Surrogate-model predictions for real and hypothetical materials:

1. InAl31N32 (P-43m): ML-r2SCAN meta-GGA bulk modulus 207 GPa
2. CsNiBr3 (P6_3/mmc): ML-r2SCAN meta-GGA bulk modulus 16.0 GPa